Machine-learning estimates, not calculations

Calculations on antifluorite-type Na₂O (110) covered by Pt (001) with ML-r2SCAN+rVV10 (remark: this method failed a lab check: a work of adhesion's change between two substrates) yield an interfacial work of separation of 1.8 J m-2.

Calculations on a double perovskite Ca₃WO₆ (001)/cubic NaCl (100) stack with ML-r2SCAN+rVV10 yield an interfacial work of separation of 1 J m-2.